At the ML-r²SCAN+rVV10 level, Y2RuO7 (space group Cmcm) shows an E_form of -2.2 eV atom⁻¹.